Learned estimates of DFT results for real and hypothetical materials (not calculations):

We ran ML-HSE06+SOC on AlP/CdS0.75Se0.25 on GaP(001) (remark: this method failed a lab check) and found that its conduction band offset Ec(CdS₀.₇₅Se₀.₂₅) − Ec(AlP) is -0.5 eV.
When the Mg₀.₅₆₂₅Cd₀.₄₃₇₅S/GaSb₀.₉₃₇₅As₀.₀₆₂₅ heterojunction, strained to GaP (001) is calculated with ML-HSE06+SOC (remark: this method failed a lab check), the conduction band offset Ec(GaAs₀.₀₆₂₅Sb₀.₉₃₇₅) − Ec(Cd₀.₄₃₇₅Mg₀.₅₆₂₅S) is 0.0 eV.
When the Ga₀.₅Al₀.₅As/Ga₀.₅₆₂₅Al₀.₄₃₇₅As heterojunction, strained to GaAs (001) is calculated with ML-HSE06+SOC (remark: this method failed a lab check), the conduction band offset Ec(Al₀.₄₃₇₅Ga₀.₅₆₂₅As) − Ec(Al₀.₅Ga₀.₅As) is 0.0 eV.
When the InP₀.₆₂₅As₀.₃₇₅/In₀.₃₁₂₅Al₀.₆₈₇₅As₀.₇₅P₀.₂₅ heterojunction, strained to GaAs₀.₅₆₂₅Sb₀.₄₃₇₅ (110) is calculated with ML-HSE06+SOC (remark: this method failed a lab check), the conduction band offset Ec(In₀.₃₁₂₅Al₀.₆₈₇₅As₀.₇₅P₀.₂₅) − Ec(InAs₀.₃₇₅P₀.₆₂₅) is 0.6 eV.
When the ZnTe₀.₃₇₅S₀.₆₂₅/In₀.₈₁₂₅Ga₀.₁₈₇₅As₀.₆₈₇₅P₀.₃₁₂₅ heterojunction, strained to GaAs (110) is calculated with ML-HSE06+SOC (remark: this method failed a lab check), the conduction band offset Ec(In₀.₈₁₂₅Ga₀.₁₈₇₅As₀.₆₈₇₅P₀.₃₁₂₅) − Ec(ZnS₀.₆₂₅Te₀.₃₇₅) is -0.6 eV.
When the Ga₀.₆₈₇₅In₀.₃₁₂₅As/AlSb₀.₃₇₅As₀.₆₂₅ heterojunction, strained to InP (001) is calculated with ML-HSE06+SOC (remark: this method failed a lab check), the conduction band offset Ec(AlAs₀.₆₂₅Sb₀.₃₇₅) − Ec(In₀.₃₁₂₅Ga₀.₆₈₇₅As) is 0.8 eV.
We ran ML-HSE06+SOC on the InP/In₀.₁₂₅Ga₀.₈₇₅As₀.₉₃₇₅P₀.₀₆₂₅ heterojunction, strained to GaAs (001) (remark: this method failed a lab check) and found that its conduction band offset Ec(In₀.₁₂₅Ga₀.₈₇₅As₀.₉₃₇₅P₀.₀₆₂₅) − Ec(InP) is 0.0 eV.
When MgS/Si0.09375Ge0.90625 on Si0.5Ge0.5(001) is calculated with ML-HSE06+SOC (remark: this method failed a lab check), the conduction band offset Ec(Si₀.₀₉₃₇₅Ge₀.₉₀₆₂₅) − Ec(MgS) is -0.4 eV.
We ran ML-HSE06+SOC on the Ga₀.₈₁₂₅Al₀.₁₈₇₅N/In₀.₃₁₂₅Al₀.₄₃₇₅Ga₀.₂₅N heterojunction, strained to GaN (101̄0) (remark: this method failed a lab check) and found that its conduction band offset Ec(In₀.₃₁₂₅Al₀.₄₃₇₅Ga₀.₂₅N) − Ec(Al₀.₁₈₇₅Ga₀.₈₁₂₅N) is -0.6 eV.
When the In₀.₄₃₇₅Ga₀.₅₆₂₅As₀.₅P₀.₅/In₀.₈₇₅Al₀.₁₂₅As₀.₇₅Sb₀.₂₅ heterojunction, strained to InP (001) is calculated with ML-HSE06+SOC (remark: this method failed a lab check), the conduction band offset Ec(In₀.₈₇₅Al₀.₁₂₅As₀.₇₅Sb₀.₂₅) − Ec(In₀.₄₃₇₅Ga₀.₅₆₂₅As₀.₅P₀.₅) is -0.2 eV.
We ran ML-HSE06+SOC on the Al₀.₃₇₅In₀.₆₂₅As/InAs heterojunction, strained to In₀.₉₃₇₅Ga₀.₀₆₂₅As (001) (remark: this method failed a lab check) and found that its conduction band offset Ec(InAs) − Ec(In₀.₆₂₅Al₀.₃₇₅As) is -0.5 eV.
When the In₀.₁₈₇₅Al₀.₁₂₅Ga₀.₆₈₇₅N/ZnO heterojunction, strained to GaN (101̄0) is calculated with ML-HSE06+SOC (remark: this method failed a lab check), the conduction band offset Ec(ZnO) − Ec(In₀.₁₈₇₅Al₀.₁₂₅Ga₀.₆₈₇₅N) is 0.0 eV.